# ML estimates for possibly hypothetical materials (not calculations)

Q: What does ML-r²SCAN give for the (112̄1) C1 Os2 Re2 W1 surface (P6̄m2, #187)?
A: The surface energy is 3.60 J/m².